Rough figures, taken from calculations and perturbed at random.

The φ_Bn for the MoSe2 monolayer/Ta2Se interface (remark: this method failed a lab check: a barrier's change between two contacts, against spectra), according to approximate r2SCAN+rVV10 with HSE06 band edges, is about -0.1 eV.
The n-SBH change obtained with approximate r2SCAN (Ansatz, unrelaxed, k points: 4) for Ga for Si in plane 2 (site 3, with 4 Si as neighbours) at a contact of amorphous Ni0.50Si0.50 on Si, sample 4 is 0.21 eV.
In the approximate r2SCAN description of substitutional Mn on the Al or Ga site at the Al0.5Ga0.5As/GaAs(001) heterointerface (1.56×10¹⁴ per cm²), the energy change on moving the impurity from the main interface site to the gallium site in the eighth atomic layer of GaAs is -0.04 eV.
Property: segregation energy from bulk Al0.25Ga0.75As; system: C incorporated on the As sublattice at the Al0.25Ga0.75As-on-GaAs(001) interface (1.56×10¹⁴ per cm²); approximate r2SCAN value: -0.06 eV.
For Ge on Al's site next to La on Al's site in α-Al2O3 (R-3c), the metastable trap level E_t − E_v (−/0) at the approximate HSE06 level of theory is about 4.77 eV.
This section concerns interstitial H (H_i) diffusion in cubic Si (Fd-3m, No. 227, diamond-cubic, singly positive), whose 3D migration energy barrier E_m in approximate HSE06 is 0.55 eV.
The approximate HSE06 data give the binding energy (E_F = E_v + E_g/2, energy cost of separating the pair) for the Ga-S pair (Ga_Si–S_O) in α-quartz SiO2 (P3221, No. 154) as 0.5 eV.
The short answer is that the approximate HSE06 + SOC valence band offset of the first layer with respect to the second layer for AlN/Al0.5Ga0.5N on Al0.6875Ga0.3125N(0001) (remark: this method failed a lab check: barrier for holes) is -0.2 eV.
Applied to a GaS/WSSe van der Waals heterostructure, approximate r2SCAN+rVV10 with HSE06 band edges gives the conduction band offset of the top layer with respect to the bottom layer as about 0.03 eV.
The approximate HSE06 + SOC valence band offset of the first layer with respect to the second layer for the InAs0.375Sb0.625/In0.625Al0.375Sb interface (substrate: InAs0.375Sb0.625(001)) (remark: a layer has next to no gap) is about 0.00 eV.
The average segregation energy per defect that approximate r2SCAN assigns to a Σ27(115) grain boundary in Cu with S for its tight atom, in a 2-fold cell is about -0.2 eV.
If approximate r2SCAN is used for F in the Cu matrix (T = 450 K), the resulting GB segregation energy at the energetically preferred site is about -1.4 eV.
Evaluating the highest TS energy among impurity hops for diffusion of Ti-site Si via Ti vacancies in cubic TiC (Fm-3m, No. 225, rock-salt) (remark: The C atoms round a vacancy of Ti can bond to each other in many ways, of which a search meets only some) with approximate r2SCAN gives 5.2 eV.
This section concerns the Zn0.1875Mg0.8125S/Hg0.25Zn0.75S interface (substrate: Zn0.1875Mg0.8125S(110)), whose valence band offset of the first layer with respect to the second layer in approximate HSE06 + SOC is about -0.87 eV.
